TaSe2–1L-α-In2Se3 (tetrahedral In down) interface by ML-r²SCAN+rVV10 with HSE06 band edges (remark: this method failed a lab check) => Φ_Bn 1.29 eV